Estimates for ideal, clean interfaces

film of Pt (001) on SiC (110) (zinc blende structure) by surrogate r²SCAN+rVV10 (remark: this method failed its lab check) -> W_sep 3.95 J/m^2
P63/mmc Hf(0001) on P63mc ZnO(0001)B by surrogate r²SCAN+rVV10 (remark: this method failed a lab check: work of separation) -> W_sep 4.7 J/m^2
monoclinic Ni3Sn4 (001) grown on tetragonal MnGa (001) by surrogate r²SCAN+rVV10 -> W_sep 3.39 J/m^2
tetragonal BaSrTi2O6 (100) [perovskite (110)] grown on orthorhombic Na2PtO2 (001) by surrogate r²SCAN+rVV10 -> W_sep 1 J/m^2
Im-3m W(110) on Pa-3 MgSe2(110) by surrogate r²SCAN+rVV10 (remark: this method failed a lab check: work of separation) -> W_sep 2.75 J/m^2
rock-salt MgO (100) grown on tetragonal Ba2CaWO6 (110) by surrogate r²SCAN+rVV10 -> W_sep 1.75 J/m^2
D022 NbGa3 (001) grown on CrB-type TaB (111) by surrogate r²SCAN+rVV10 -> W_sep 3.64 J/m^2
CsCl-type ThTe (111) grown on cubic Na2S (111) by surrogate r²SCAN+rVV10 (remark: this method failed a lab check: work of separation) -> W_sep 0.56 J/m^2
CsCl-type SmRh (111) grown on cubic MgPd (110) by surrogate r²SCAN+rVV10 -> W_sep 2.54 J/m^2
tetragonal CuAu (101) grown on tetragonal Ti3Ge (110) by surrogate r²SCAN+rVV10 -> W_sep 2.9 J/m^2
hexagonal Ho (0001) grown on A15 Nb3Te (111) by surrogate r²SCAN+rVV10 -> W_sep 3.15 J/m^2
hexagonal WC (10-10) grown on cubic YbHg (110) by surrogate r²SCAN+rVV10 -> W_sep 2.54 J/m^2
I4/mcm Cr5B3(112) on R-3m CdCN2(11-20) by surrogate r²SCAN+rVV10 (remark: this method failed a lab check: work of separation) -> W_sep 2.11 J/m^2
hexagonal Hf2S (10-12) grown on monoclinic HgCdO2 (100) by surrogate r²SCAN+rVV10 (remark: this method failed a lab check: work of separation) -> W_sep 4.33 J/m^2
orthorhombic HfTe5 (010) grown on rhombohedral RbLuS2 (0001) by surrogate r²SCAN+rVV10 (remark: this method failed a lab check: work of separation) -> W_sep 0.37 J/m^2
I41/amd Sn(101) on P6/mmm ScB2(11-20) by surrogate r²SCAN+rVV10 -> W_sep 2.33 J/m^2
K(110) on LaOCl(001) (matlockite structure) by surrogate r²SCAN+rVV10 (remark: this method failed a lab check: a work of adhesion's change between two substrates) -> W_sep 0.35 J/m^2
orthorhombic RuB2 (110) grown on cubic NaCl (100) by surrogate r²SCAN+rVV10 (remark: this method failed a lab check: work of separation) -> W_sep 0.48 J/m^2
MAX-phase Zr2InN (0001) grown on TiO2 (101) (P4_2/mnm) by surrogate r²SCAN+rVV10 (remark: this method failed a lab check: work of separation) -> W_sep 3.28 J/m^2
P-62m Pd2Si(0001) on P-3m1 Ta2C(0001) by surrogate r²SCAN+rVV10 -> W_sep 4.73 J/m^2
Pm-3m BaNbO3(111) on Fm-3m Cu(111) by surrogate r²SCAN+rVV10 -> W_sep 2.45 J/m^2
rhombohedral GeSb2Te4 (0001) grown on rhombohedral KPrS2 (0001) by surrogate r²SCAN+rVV10 -> W_sep 0.3 J/m^2
cubic Co2MnGa (100) grown on hexagonal Re (10-10) by surrogate r²SCAN+rVV10 -> W_sep 5.43 J/m^2
film of Sr (001) on Al2O3 (100) (β-gallia structure) by surrogate r²SCAN+rVV10 (remark: this method failed a lab check: a work of adhesion's change between two substrates) -> W_sep 0.42 J/m^2
cubic MgPd (110) grown on delafossite PtCoO2 (0001) by surrogate r²SCAN+rVV10 -> W_sep 4.58 J/m^2
film of Tl (0001) on LaAlO3 (10−14) (rhombohedral perovskite structure) by surrogate r²SCAN+rVV10 (remark: this method failed a lab check: a work of adhesion's change between two substrates) -> W_sep 0.53 J/m^2
cubic ZrMo2 (110) grown on cubic CoSi (110) by surrogate r²SCAN+rVV10 -> W_sep 4.57 J/m^2
orthorhombic Mo2C (101) grown on rhombohedral RbErO2 (0001) by surrogate r²SCAN+rVV10 (remark: this method failed a lab check: work of separation) -> W_sep 0.53 J/m^2
orthorhombic ZrSi (010) grown on cubic ScB12 (111) by surrogate r²SCAN+rVV10 -> W_sep 3.99 J/m^2
hexagonal HfB2 (11-20) grown on antiperovskite K3AuO (100) by surrogate r²SCAN+rVV10 (remark: this method failed a lab check: work of separation) -> W_sep 1.1 J/m^2
marcasite-type NiSb2 (110) grown on orthorhombic LaScO3 (100) by surrogate r²SCAN+rVV10 (remark: this method failed a lab check: work of separation) -> W_sep 0.94 J/m^2
hexagonal ScTe (10-10) grown on TiSi2 (001) (Fddd) by surrogate r²SCAN+rVV10 -> W_sep 1.1 J/m^2